Machine-learning estimates, not calculations

monoclinic HfO2, hafnium interstitial next to a lithium interstitial; estimated HSE06; association energy for Hf_i(+2) + Li_i(+1) → Hf_i–Li_i(+3) -0.14 eV
wurtzite GaN, W on Ga's site next to a vacancy of Ga; ML-HSE06 (remark: shallow levels aren't counted); 0/-1 thermodynamic level below the CBM 0.6 eV
rhombohedral LaAlO3, Ge-on-La substitution directly beside an extra F atom between lattice sites; estimated HSE06; binding energy of the pair in charge state -4 0 eV
α-Al2O3, Hf_Al-N_i complex; ML-HSE06 (remark: shallow levels aren't counted); 0/-1 ionization level above the VBM 7.22 eV
3C-SiC (space group F-43m), nearest-neighbor pair of Mg replacing a C atom and Au at a Si site; ML-estimated HSE06 (remark: shallow levels aren't counted); ε(-1/-2) − E_V 2.12 eV
diamond-cubic Ge, nearest-neighbour pair of a single Na atom replacing Ge and an interstitial H atom; ML-estimated HSE06 (remark: shallow levels aren't counted); energy of the 0/-1 transition above the valence band top 0.36 eV
α-quartz GeO2 (space group P3121), extra, interstitial C atom beside a missing O atom; surrogate HSE06 (remark: shallow levels aren't counted); transition level for +3/+2 relative to the VBM 0.71 eV
zinc-blende GaAs, substitutional Si on the Ga sublattice beside I on the As site; surrogate HSE06 (remark: shallow levels aren't counted); ε(+1/-1) referenced to the valence band edge 1.31 eV
bixbyite In2O3, Al_In-As_O complex; surrogate HSE06 (remark: shallow levels aren't counted); energy of the +3/+1 transition above the valence band top 1.8 eV
wurtzite AlN (space group P63mc), single Mn interstitial and one Ag atom in place of a host Al atom side by side; ML-predicted HSE06; binding energy (positive if they attract) (Ag_Al(0) + Mn_i(+2) → Ag_Al–Mn_i(+2)) 2.43 eV
InGaZnO4 (space group P2/m), complex of a sulfur atom occupying an oxygen site and a gallium atom at an interstitial site, an ordered alloy; ML-estimated HSE06; energy released by the reaction S_O(0) + Ga_i(+1) → S_O–Ga_i(+1) 0.32 eV
cubic BN, substitutional Be on the B sublattice paired with Zr in place of one B atom; ML-predicted HSE06 (remark: shallow levels aren't counted); -1/-2 transition level relative to the CBM (downward) 0.02 eV
zinc-blende InP, complex of a tin atom occupying an indium site and tungsten at an indium site; surrogate HSE06; binding energy when E_F lies at mid-gap -0.24 eV
zinc-blende ZnSe, nearest-neighbor pair of a vacant Se site and a Be_Zn substitution; estimated HSE06 (remark: shallow levels aren't counted); +2/0 ionization level above the VBM 1.46 eV
beta-Si3N4 (space group P63/m), arsenic at a silicon site next to phosphorus substituting for silicon; surrogate HSE06; binding energy, neutral complex from neutral partners 2.94 eV
baddeleyite (ZrO2), extra, interstitial copper atom beside a chromium interstitial; estimated HSE06; binding energy (positive if they attract) (Cr_i(+3) + Cu_i(+3) → Cr_i–Cu_i(+6)) -1.11 eV
In0.5Ga0.5As, with In and Ga in alternate (001) planes (the real alloy is mostly random), first-neighbour pair formed by Ta on the In sublattice and Sn substituting for In; ML-predicted HSE06; defect-pair binding energy for Sn_In(+1) + Ta_In(0) → Sn_In–Ta_In(+1) 0.01 eV
sinoite (Si2N2O), Ga on O's site next to a vacancy of Si; surrogate HSE06; binding energy of the +2 complex 7.92 eV
silicon, Ag on Si's site next to Al on Si's site; ML-HSE06 (remark: shallow levels aren't counted); +1/0 charge-state transition energy above the VBM 0.11 eV
Hf0.5Zr0.5O2 in hafnia's polar orthorhombic form, with Hf and Zr in alternate (001) planes, cadmium at a zirconium site beside beryllium replacing a zirconium atom; ML-HSE06; neutral-state association energy 1.53 eV
rock-salt MgO, As_O–V_O pair carrying total charge +1; ML-r2SCAN; migration barrier 3.35 eV
α-quartz SiO2 (space group P3221), Be at an interstitial site immediately neighbouring H at an interstitial site; surrogate HSE06; binding energy (positive if they attract) (Fermi level at the conduction band's bottom) 0.46 eV
β-Ga2O3, Al_Ga-Ni_i complex; ML-estimated HSE06; binding energy of the pair in charge state +1 -0.02 eV
cubic ZnS, complex of Ti at a Zn site and Ti in place of one Zn atom; surrogate HSE06 (remark: shallow levels aren't counted); charge transition level (+2/+1) below the conduction band minimum 1.66 eV